Estimates, from a fitted model

Columns: ML-estimated lattice constant a [nm]; ML-estimated isotropic shear modulus [GPa]; ML-estimated formation enthalpy [eV/atom]
Zn0.87Cd0.13Te [F-43m]: 0.65, 21.7, -0.58
TbW6Sn6 [P6/mmm]: 0.610, 87, -0.02
Ag3NbO3.9Se0.1 [P-43m]: 0.68, 16.3, -1.33
Co4Nb4Ge7 [I4/mmm]: 0.532, 97, -0.41
Be17Ca12S29 [F-43m]: 0.65, 39.8, -1.67
YInN2 [Fm-3m]: 0.438, 98, -1.00
KRh2Ge2 [I4/mmm]: 0.416, 31.5, -0.52
Bi2Hg3O6 [R-3c]: 0.68, 19.9, -0.86
NdAl5Co [P4/mmm]: 0.447, 69, -0.47
Be2Bi2Ca [P-3m1]: 0.426, 28.9, -0.26
Y5Ge0.51Sb2.49 [P6_3/mcm]: 0.96, 41.6, -1.11
Nb0.2Mo0.8B2 [P6/mmm]: 0.303, 186, -0.45
NaBa4Br3N6 [Im-3m]: 0.80, 17.1, -1.22
YCe3Sb3 [I-43d]: 0.92, 31.3, -1.19
Gd2Ba3O5I2 [I4/mmm]: 0.439, 27.3, -3.12
SrLiBi9S15 [R3c]: 0.80, 18.4, -0.56